# Values estimated by a neural network for possibly hypothetical materials

Q: What does ML-HSE06 + spin-orbit coupling give for the GaAsSb (Sb fraction 0.5625)/In0.9375Al0.0625As0.1875P0.8125 heterojunction on a (110) GaSb substrate (remark: this method failed a lab check)?
A: The hole barrier from the first layer into the second is 0.67 eV.

Task: estimate the ML-HSE06 + spin-orbit coupling result for the In0.0625Al0.75Ga0.1875Sb/In0.8125Ga0.1875As0.8125Sb0.1875 heterojunction on a (001) GaSb substrate (remark: this method failed a lab check).
Answer: hole barrier from the first layer into the second 0.14 eV